Rough figures, taken from calculations and perturbed at random.

Approximate PBE0 | the vacancy-Si pair (VN–SiB) in h-BN (remark: Si_B–v_N(0) has rearranged away from the named sites) | binding energy (positive if they attract) (Si_B(0) + v_N(0) → Si_B–v_N(0)) | about 4.61 eV
We consider Br hopping between interstitial positions in TaLiO3 (R3c, rhombohedral, charge state +1), for which the approximate HSE06 migration barrier (along [1 2 -1]) is about 1.5 eV.
We consider YCrO3(001) with a Ga2AsP(100) [zincblende (110)] overlayer, for which the approximate r2SCAN+rVV10 with HSE06 band edges valence offset (film less substrate) is about 1.87 eV.
For the electron barrier for TiAl(101) on a SiO2(101) (I-42d) substrate (remark: this method failed a lab check: a barrier's change between two metals on one substrate), the approximate r2SCAN+rVV10 with HSE06 band edges value is about 2.19 eV.
The approximate r²SCAN number for the lowest energy found relative to the nearest pair (charge +2, 4.37 Å apart) of S on N's site next to Ti on Al's site in wurtzite AlN (P63mc) is about 0.1 eV.
Note that the approximate HSE06 binding energy (positive if they attract) (Fermi level at the valence band's top) for the Sn-In pair (SnZn–InZn) in B4 ZnO is about -0.95 eV.
The metastable transition level below conduction band (+2/+1) for the Li-C pair (Li(i)–C(O)) in monoclinic Ga2O3, according to approximate HSE06, is about 2.8 eV.
We report the approximate r2SCAN with HSE06 band edges hole barrier for CrSi on Si(111), with segregated Mo (remark: this method failed its lab check) as 0.10 eV.
Here the valence offset (film less substrate) for Pnnm FeP2(101) on Fm-3m LiCl(100) is given by approximate r2SCAN+rVV10 with HSE06 band edges as about 3.1 eV.
The binding energy (positive if they attract) (B_Si(-1) + C_N(0) → B_Si–C_N(-1)) obtained with approximate PBE0 for the C-B pair (CN–BSi) in sinoite (Si2N2O) (remark: B_Si–C_N can rearrange into a lower defect) is 0.14 eV.
System: TbHg(100) on a Cu2ZnSiTe4(001) substrate (remark: this method failed a lab check: a barrier's change between two metals on one substrate; 4f levels left out); functional: approximate r2SCAN+rVV10 with HSE06 band edges; electron barrier: about 0.38 eV.
Estimated binding energy (positive if they attract) (C_O(+6) + Y_Hf(-1) → C_O–Y_Hf(+5)) for the Y-C pair (YHf–CO) in polar orthorhombic HfO2 (Pca2_1) (remark: the host may rearrange around C_O–Y_Hf(+5); C_O–Y_Hf(+5) may not be converged; the host may rearrange around C_O(+6); C_O(+6) may not be converged) (approximate HSE06): about 0.8 eV.
